Machine-learning estimates, not calculations

At the estimated HSE level, molybdenum diffusing interstitially in CdTe (space group F-43m, cubic) (zinc-blende, q = +1) shows a migration barrier of 0.87 eV.
At the ML-r²SCAN level, cobalt diffusing interstitially in Y<sub>2</sub>O<sub>3</sub> (space group Ia-3, cubic) (bixbyite, q = 0) shows a migration barrier of 0.86 eV.
At the ML-r²SCAN level, Au migration by the interstitial mechanism in YOF (space group R-3m) (rhombohedral, charge +3) shows a migration barrier of 2 eV.
According to surrogate r²SCAN, Ru migration by the interstitial mechanism in LiTaO3 (space group R3c) (rhombohedral, charge +2) has a migration barrier of 2.61 eV.
According to ML-HSE, the selenium–vacancy pair moving on the arsenic sublattice in AlAs (space group F-43m, cubic) (zinc-blende, q = 0) has a migration barrier of 2.7 eV.
According to ML-r²SCAN, the titanium–vacancy pair moving on the zinc sublattice in ZnS (space group F-43m, cubic) (zinc-blende, q = -1) has a migration barrier of 1.61 eV.
At the surrogate HSE level, the manganese–vacancy pair moving on the indium sublattice in In<sub>2</sub>O<sub>3</sub> (space group Ia-3, cubic) (bixbyite, q = -3) shows a migration barrier of 2.08 eV.
At the ML-r²SCAN level, oxygen diffusing interstitially in InP (space group F-43m, cubic) (zinc-blende, q = -2) shows a migration barrier of 1.84 eV.
At the ML-r²SCAN level, the lutetium–vacancy pair moving on the aluminum sublattice in AlN (space group P6<sub>3</sub>mc, hexagonal) (wurtzite, q = -3) shows a migration barrier of 2.85 eV.
According to ML-r²SCAN, nitrogen diffusing interstitially in GaP (space group F-43m, cubic) (zinc-blende, q = +1) has a migration barrier of 1.47 eV.
According to surrogate r²SCAN, tungsten diffusing interstitially in Ga<sub>2</sub>O<sub>3</sub> (space group C2/m, monoclinic) (β-phase, q = +3) has a migration barrier of 1.39 eV.
At the ML-estimated r²SCAN level, the silicon–vacancy pair moving on the oxygen sublattice in ZrO<sub>2</sub> (space group P2<sub>1</sub>/c, monoclinic) (monoclinic, q = -2) shows a migration barrier of 3 eV.
At the estimated r²SCAN level, Si migration by the interstitial mechanism in La2O3 (space group P-3m1) (hexagonal, charge +2) shows a migration barrier of 1.64 eV.
At the ML-HSE level, platinum diffusing interstitially in ZrSiO<sub>4</sub> (space group I4<sub>1</sub>/amd, tetragonal) (zircon-type, q = 0) shows a migration barrier of 0.59 eV.
According to surrogate r²SCAN, zirconium diffusing interstitially in YF<sub>3</sub> (space group Pnma, orthorhombic) (orthorhombic, q = +4) has a migration barrier of 2.41 eV.
At the ML-predicted r²SCAN level, indium diffusing interstitially in SnO (space group P4/nmm, tetragonal) (tetragonal, q = +3) shows a migration barrier of 0.79 eV.
At the ML-estimated r²SCAN level, the manganese–vacancy pair moving on the silicon sublattice in NiSi<sub>2</sub> (space group Fm-3m, cubic) (fluorite-type) shows a migration barrier of 1.85 eV.
At the ML-estimated r²SCAN level, molybdenum diffusing interstitially in Si<sub>2</sub>N<sub>2</sub>O (space group Cmc2<sub>1</sub>, orthorhombic) (orthorhombic, q = +1) shows a migration barrier of 0.49 eV.
At the ML-estimated r²SCAN level, molybdenum diffusing interstitially in Al<sub>2</sub>O<sub>3</sub> (space group R-3c, rhombohedral) (corundum, q = +6) shows a migration barrier of 4.86 eV.
According to estimated r²SCAN, Zr migration by the interstitial mechanism in BAs (space group F-43m) (zinc-blende, charge +1) has a migration barrier of 2.98 eV.
At the estimated r²SCAN level, cobalt diffusing interstitially in GeO<sub>2</sub> (space group P3<sub>1</sub>21, trigonal) (α-quartz, q = +3) shows a migration barrier of 0.45 eV.
At the estimated r²SCAN level, chromium diffusing interstitially in TiO<sub>2</sub> (space group P4<sub>2</sub>/mnm, tetragonal) (rutile, q = +2) shows a migration barrier of 1.56 eV.
According to surrogate r²SCAN, the tungsten–vacancy pair moving on the zinc sublattice in ZnSe (space group F-43m, cubic) (zinc-blende, q = +2) has a migration barrier of 1.91 eV.
At the ML-estimated r²SCAN level, ruthenium diffusing interstitially in HfO<sub>2</sub> (space group P2<sub>1</sub>/c, monoclinic) (monoclinic, q = +1) shows a migration barrier of 3.11 eV.